Rough figures, taken from calculations and perturbed at random

With approximate HSE06, we obtain for interstitial H next to interstitial H in sinoite (Si2N2O) a location of ε(+2/0) above the valence band edge of 1.83 eV. Calculations on the Al_Si-Y_Zr pair in ZrSiO4 (I41/amd) with approximate HSE06 (remark: the host may rearrange around Al_Si–Y_Zr(+1)) yield a thermodynamic +1/0 level above the valence band of 0 eV. With approximate HSE06, we obtain for the C_Ga-F_N pair in wurtzite GaN a E(+3/+2) − E_VBM of 2.2 eV. With approximate HSE06, we obtain for F on C's site next to a vacancy of C in 4H-SiC a transition level above valence band (+3/+2) of 0.82 eV. Calculations on La on Hf's site next to Ti on Hf's site in Hf0.5Zr0.5O2 in hafnia's polar orthorhombic form, with Hf and Zr in alternate (001) planes with approximate HSE06 (remark: the host may rearrange around La_Hf–Ti_Hf(+1)) yield a transition level above valence band (+1/0) of 0.54 eV. With approximate HSE06, we obtain for the La monovacancy next to Si substituting for Al in rhombohedral LaAlO3 (remark: the host may rearrange around Si_Al–v_La(+1); the host may rearrange around Si_Al–v_La(0)) a ε(+1/0) referenced to the valence band edge of 0.8 eV. Calculations on Li on Al's site next to Zn on Al's site in wurtzite AlN with approximate HSE06 yield a +1/0 ionization level above the VBM of 0.6 eV. Calculations on the Cl_S-W_Mo complex in bulk 2H-MoS2 with approximate HSE06 yield a transition level for +1/0 relative to the VBM of 1.17 eV. With approximate HSE06, we obtain for Ca substituting for Al next to one C atom in place of a host O atom in α-Al2O3 a -1/-2 thermodynamic level (from VBM) of 5.02 eV. Calculations on the N_Se substitutional defect adjacent to an empty Se lattice site in zinc-blende ZnSe with approximate HSE06 yield a thermodynamic charge transition level (+1/-1) from the valence band of 1.52 eV. Calculations on Ca on Y's site next to Si on Y's site in cubic Y2O3 (Ia-3) with approximate HSE06 yield a ε(+1/0) referenced to the valence band edge of 1.37 eV. With approximate HSE06, we obtain for a nearest-neighbor pair of Zn substituting for Ga and a Ga atom occupying an As site in zinc-blende GaAs (F-43m) a thermodynamic +1/0 level above the valence band of 0.3 eV. Calculations on a vacancy on the O sublattice directly beside one Si atom in place of a host La atom in hexagonal La2O3 (P-3m1) with approximate HSE06 yield a transition level for +2/+1 relative to the VBM of 4.08 eV. With approximate HSE06, we obtain for La substituting for Hf adjacent to Ta on the Hf sublattice in HfO2 (Pca21) a location of ε(+1/0) above the valence band edge of 0.65 eV. With approximate HSE06, we obtain for C at a site normally held by P directly beside C on the P sublattice in zinc-blende InP a transition level above valence band (+2/-2) of 0.71 eV. Calculations on N substituting for B paired with N replacing a B atom in h-BN (P63/mmc) with approximate HSE06 yield a ε(+1/0) referenced to the valence band edge of 1.82 eV.